NbS2/1L-SnSe2 junction by ML-r2SCAN+rVV10 → unrelaxed W_sep 0.27 J/m2
W(100)/1L-SnSe2 junction by ML-r2SCAN+rVV10 → unrelaxed W_sep 6.56 J/m2
Tl(0001)/1L-ZrS3 junction by ML-r2SCAN+rVV10 → unrelaxed W_sep 0.48 J/m2
Ga(010)/1L-arsenene junction by ML-r2SCAN+rVV10 → unrelaxed W_sep 0.92 J/m2